Estimates for ideal, clean interfaces

Compound & Theory & Remark & Result \\
\hline
Pa-3 PtAs2(110) on R-3 CaSnO3(01-12) & ML-r2SCAN+rVV10 & - & work of separation (WoS) 0.87 J/m² \\
fcc gold(111) grown on tetragonal calcium molybdate (001) & ML-r2SCAN+rVV10 & this method failed a lab check: work of separation & work of separation (WoS) 0.5 J/m² \\
rhombohedral Ba3Nb2O8(0001) grown on trigonal magnesium bromide (0001) & ML-r2SCAN+rVV10 & - & work of separation (WoS) 0.22 J/m² \\
ruthenium aluminide (110) on B-terminated aluminum diboride (0001) & ML-r2SCAN+rVV10 & this method has passed no lab check, and failed one on pairs that react & interfacial cleavage energy 4.13 J/m² \\
trigonal silicon ditelluride (0001) grown on hexagonal zinc(0001) & ML-r2SCAN+rVV10 & - & work of separation (WoS) 0.64 J/m² \\
cubic rubidium fluoride (100) grown on cubic indium arsenide (100) & ML-r2SCAN+rVV10 & - & work of separation (WoS) 0.4 J/m² \\
zinc(0001) on lanthanum scandate (001) & ML-r2SCAN+rVV10 & this method failed a lab check: a work of adhesion's change between two substrates & interfacial cleavage energy 0.87 J/m² \\
hexagonal magnesium diboride (10-11) grown on trigonal silver subfluoride (01-11) & ML-r2SCAN+rVV10 & - & work of separation (WoS) 2.16 J/m² \\
fluorite-type nickel disilicide (111) grown on AuCu3-type TmIn3(111) & ML-r2SCAN+rVV10 & - & work of separation (WoS) 1.95 J/m² \\
Pbcn FeAl3Si2(001) on Fm-3m LaS(100) & ML-r2SCAN+rVV10 & - & work of separation (WoS) 1.74 J/m² \\
cubic MgPd(100) grown on tetragonal Zr9S2(001) & ML-r2SCAN+rVV10 & - & work of separation (WoS) 3.92 J/m² \\
Fm-3m SnF3(110) on P6222 CrSi2(10-10) & ML-r2SCAN+rVV10 & - & work of separation (WoS) 2.22 J/m² \\
I-42d CuInTe2(110) on P63/mmc BaNiO3(10-10) & ML-r2SCAN+rVV10 & - & work of separation (WoS) 0.42 J/m² \\
hexagonal cobalt(0001) grown on cubic PtSn2(110) & ML-r2SCAN+rVV10 & - & work of separation (WoS) 2.63 J/m² \\
F-43m BAs(111)B on P63mc InN(0001)B & ML-r2SCAN+rVV10 & - & work of separation (WoS) 3.43 J/m² \\
Pnma Bi2S3(100) on Aem2 Bi2TeO5(100) & ML-r2SCAN+rVV10 & - & work of separation (WoS) 0.28 J/m² \\